Estimated by a model fitted to DFT

| compound | theory | remark | result |
|---|---|---|---|
| NbB (111)–Pd (111) interface | surrogate r2SCAN+rVV10 | this method has passed no lab check, and failed one on pairs that react | reversible work per unit area to separate the interface into two free surfaces 4.5 J/m² |
| L12 NbRh3 (100) with a hexagonal AuSn (0001) overlayer | surrogate r2SCAN+rVV10 | - | work per unit area to separate the interface into two free surfaces 3.4 J/m² |
| cubic Co2MnSi (110) with a tetragonal Sn (101) overlayer | surrogate r2SCAN+rVV10 | - | work per unit area to separate the interface into two free surfaces 2.3 J/m² |
| P63/mcm Nb5N6(10-10) on P4/mmm CoPt(001) | surrogate r2SCAN+rVV10 | - | work per unit area to separate the interface into two free surfaces 4.4 J/m² |
| trigonal TiSe2 (0001) with a cubic SrPd2 (111) overlayer | surrogate r2SCAN+rVV10 | - | work per unit area to separate the interface into two free surfaces 1.5 J/m² |
| orthorhombic PtSi (011) with an α-Tl (10-10) overlayer | surrogate r2SCAN+rVV10 | - | work per unit area to separate the interface into two free surfaces 1.5 J/m² |
| tetragonal KAlF4 (001) with an orthorhombic Ni2Si (001) overlayer | surrogate r2SCAN+rVV10 | this method failed a lab check: work of separation | work per unit area to separate the interface into two free surfaces 0.3 J/m² |
| P63/mmc Ti2GaC(0001) on Pm-3m Ti3InN(110) | surrogate r2SCAN+rVV10 | - | work per unit area to separate the interface into two free surfaces 3.7 J/m² |
| tetragonal Si3Ge (112) [diamond structure (110)] with a cubic antiperovskite Ca3PN (110) overlayer | surrogate r2SCAN+rVV10 | - | work per unit area to separate the interface into two free surfaces 1.3 J/m² |
| OsO2 (101)–Bi (0001) interface | surrogate r2SCAN+rVV10 | this method has passed no lab check, and failed one on pairs that react | reversible work per unit area to separate the interface into two free surfaces 0.9 J/m² |
| cubic ZnFe2O4 (100) with a tetragonal Pb2ZrTiO6 (110) [perovskite (100)] overlayer | surrogate r2SCAN+rVV10 | - | work per unit area to separate the interface into two free surfaces 2.1 J/m² |
| orthorhombic CrB (111) with a body-centered cubic V (100) overlayer | surrogate r2SCAN+rVV10 | - | work per unit area to separate the interface into two free surfaces 4.7 J/m² |
| hexagonal Co (10-11) with a hexagonal Ru (10-11) overlayer | surrogate r2SCAN+rVV10 | - | work per unit area to separate the interface into two free surfaces 5 J/m² |
| P63/mmc Tc(10-10) on R-3m Ti8C5(01-15) | surrogate r2SCAN+rVV10 | - | work per unit area to separate the interface into two free surfaces 4.1 J/m² |
| Pm-3m TiRu(111) on Pna21 ZnSiN2(010) | surrogate r2SCAN+rVV10 | this method failed a lab check: work of separation | work per unit area to separate the interface into two free surfaces 3.2 J/m² |
| cuprite Cu2O (110) with a cubic TmAu (110) overlayer | surrogate r2SCAN+rVV10 | this method failed a lab check: work of separation | work per unit area to separate the interface into two free surfaces 3 J/m² |